Values estimated by a neural network for possibly hypothetical materials:

When the (0001) surface of PdBaF$_{6}$ (R-3, rhombohedral) is calculated with an ML model of the study of adsorption in HSE06+D4 (starting from r2SCAN's structures), the O adsorption energy (HSE06+D4) is 4.17 eV. When In$_{6}$B (P6$_{3}$/mmc, hexagonal) is calculated with ML-r²SCAN, the resistivity ρ at 300 K is 24.6 μΩ cm. We ran ML-r²SCAN on Na5Zr2F13 (C2/m) and found that its hole mass is 14.5 m0. When the V$_\text{In}$ defect in InBiTe$_{3}$ (Cc, monoclinic) is calculated with ML-HSE06 (remark: further charges may be stable), the (-1/0) level relative to the valence band maximum is 0.27 eV. We ran ML-r2SCAN with HSE06 band edges on the Ti$_\text{Ca}$ defect in Sr$_{2}$CaO$_{3}$ (P-3m1, trigonal) (remark: further charges may be stable) and found that its (-1/0) level relative to the valence band maximum is 4.78 eV. We ran ML-r²SCAN on the (11-21) surface of KBeN (P63/mmc) and found that its surface energy γ is 0.50 J m⁻². We ran ML-HSE06 on amorphous Si34As19Se47 (remark: a learned potential made the glass) and found that its estimated bandgap without tail states is 2.51 eV. When the N$_\text{O}$ defect in V$_{2}$O$_{3}$(SeO$_{4}$)$_{2}$ (C2/c, monoclinic) is calculated with ML-r2SCAN with HSE06 band edges (remark: further charges may be stable), the (0/+1) level relative to the valence band maximum is 1.75 eV. When the Al$_\text{Mg}$ defect in MgCd$_{2}$Te$_{3}$ (Cc, monoclinic) is calculated with ML-r2SCAN+rVV10 with HSE06 band edges (remark: further charges may be stable), the (0/+1) level relative to the valence band maximum is 2.14 eV. We ran ML-r²SCAN on K$_{2}$Zn(CO$_{3}$)$_{2}$ (R-3m, rhombohedral) (at 300 K) and found that its κ$_{L}$ (isotopically pure) is 1.79 W m-1 K-1. We ran ML-r2SCANh on Sr2LaScO5 (C2/m) and found that its electronic dielectric constant is 3.79. When BaCaCo2F8 (P-1) is calculated with ML-r2SCAN+U, the hole mass is 28.0 m0. When the (100) surface of ThSi (Pnma, orthorhombic) is calculated with ML-r2SCAN+rVV10, the vacuum work function is 2.88 eV. When a-WSiON (22.4 at.% W, 8.3 at.% Si, 40.2 at.% O and 29.1 at.% N) is calculated with ML-r²SCAN (remark: a learned potential made the glass), the dielectric constant κ (static) is 13.6. When a-Hf-La-O (cation ratio Hf:La = 97:3) is calculated with ML-r2SCAN with HSE06's shift (remark: a learned potential made the glass; this method failed a lab check), the estimated Tauc gap is 5.47 eV. We ran ML-r2SCAN with HSE06 band edges on the S$_\text{P}$ defect in Li$_{3}$P$_{7}$ (P2$_{1}$2$_{1}$2$_{1}$, orthorhombic) (remark: further charges may be stable) and found that its (0/+1) level relative to the valence band maximum is 1.35 eV. We ran ML-r2SCAN+rVV10 on La6RuTe2 (P-62m) and found that its unscreened plasma frequency is 1.89 eV. We ran ML-r²SCAN on BiZr8S4 (I4/m) and found that its estimated band-gap energy is 0.00 eV. When the Ca–Nd exchange defect in Nd$_{2}$CaZn (P4/mmm, tetragonal) (charge: 0) is calculated with ML-r²SCAN, the antisite pair formation energy (nearby sites) is 0.05 eV. We ran ML-r²SCAN on GaCl2F (P-1) (at 300 K) and found that its κ$_{L}$ (isotopically pure) is 3.07 W m-1 K-1. When amorphous hafnium aluminum zirconium germanium oxide (Hf$_{0.41}$Al$_{0.32}$Zr$_{0.22}$Ge$_{0.05}$O$_{1.84}$) is calculated with ML-r2SCAN+rVV10 (remark: a learned potential made the glass), the ΔE$_{f}$ is -3.47 eV atom⁻¹. When the Bi$_\text{i}$ defect in ScBi$_{3}$Te$_{6}$ (R-3m, rhombohedral) (in the growth that favours it most) is calculated with ML-r2SCAN+rVV10 with HSE06 band edges (remark: further charges may be stable), the defect formation energy at mid-gap is 1.36 eV. We ran ML-r²SCAN on CNSOF$_{5}$ (P-1, triclinic) and found that its electron band mass is 11.1 m0. When Ga2CuAgAs4S12 (P1) is calculated with ML-HSE06, the electronic dielectric constant is 6.28.